Estimates from a network trained on simulations for possibly hypothetical materials (not first-principles results):

* NaUO2(BO3) (space group P21/c): ML-r²SCAN C66 26 GPa